LiSiSe₂ in I-42d, Li vacancy hopping, ion charge: 1, path: the easiest | ML-r2SCAN on a learned potential's paths | migration barrier 0.4 eV
Ce₂MgGe₁₄O₃₃ in P1, O vacancy hopping, ion charge: -2, path: the easiest | ML-HSE06 on a learned potential's paths | migration barrier 1.0 eV
SrLu2O4 in Cmcm, O migration by the vacancy mechanism, charge: -2, path: the easiest | ML-r2SCAN on a learned potential's paths | migration barrier 1.3 eV
Cs₂Bi₂(SeO₃)₃F₂ in Cm, diffusion of interstitial F, ion charge: -1, path: the easiest | ML-r2SCAN on a learned potential's paths | migration barrier 0.3 eV